ML-DFT (r2SCAN) predicts that hexagonal Mg3RuPd2Mn3 (P-62m) has a spectral position of the reflectivity minimum of 460 nm.